Surrogate-model predictions for materials that may not exist:

Formula & Symmetry & Method & Predicted smallest valence-to-conduction band separation at the same k-point [eV] \\
\hline
BeO$_{3}$Zr & R$\bar{3}$, #148 & ML-r2SCANh & 5.71 \\